formula & symmetry & case & theory & result \\
\hline
NbPd3Te4 & I4/mmm & - & ML-r²SCAN & interband ε2 (1.5 eV) 17.2 \\
CaYAgTe$_{3}$ & Cmcm & - & ML-r2SCAN+rVV10 & electron density of states mass 0.95 m_e \\
SrNb$_{3}$As$_{4}$ & P6$_{3}$/mmc & - & ML-r²SCAN & interband ε2 (3 eV) 12.7 \\
CoPdF$_{5}$ & C2/c & - & ML-r2SCAN+U & electron density of states mass 9.3 m_e \\
ZrTa$_{8}$Nb$_{2}$ & Cm & - & ML-r²SCAN & least unscreened plasma energy over polarisations 5.45 eV \\
orthorhombic InI(010)/hexagonal Li$_{3}$As(10$\bar{1}$0) & - & - & ML-r2SCAN+rVV10 & interface dipole 0.86 eV \\
LaNbPt$_{2}$Sn$_{2}$ & Pmn2$_{1}$ & - & ML-r²SCAN & predicted gap slope with log volume -0.45 eV \\
SrCeNi$_{16}$Bi$_{2}$Pd$_{4}$ & P1 & - & ML-r²SCAN & states at Fermi level 0.84 per eV per atom \\
CaCeCuS$_{3}$ & Cmcm & - & ML-r2SCAN+rVV10 & net moment 0.127 μB/atom \\
Sr$_{3}$Mo$_{2}$O$_{7}$ & C2/c & - & ML-HSE06 & density 5.80 g/cm³ \\
Mo$_{5}$SnSb$_{2}$ & I4/mcm & - & ML-r²SCAN & elastic constant (C13) 112 GPa \\
LaAu$_{2}$Al$_{4}$Si & P4/nmm & - & ML-r²SCAN & mean sound speed 3.20 km/s \\
KReF$_{8}$ & P4/nmm & - & ML-r2SCAN with spin–orbit coupling & conduction spin splitting 0.0 meV \\
PdMoNb$_{14}$ & Cmmm & - & ML-r²SCAN & lowest plasma frequency 4.69 eV \\
Nb$_{6}$Mo$_{5}$Ir & Immm & - & ML-r²SCAN & transverse sound speed 3.09 km/s \\
BiSbSe & Pnma & at 300 K & ML-r2SCAN+rVV10 & lattice thermal conductivity 1.48 W/(m K) \\